Learned estimates of DFT results for possibly hypothetical materials

SrZn(SeO4)2 [R-3, #148] was studied in ML-DFT (r2SCAN), where its electron polaron binding equals 130 meV.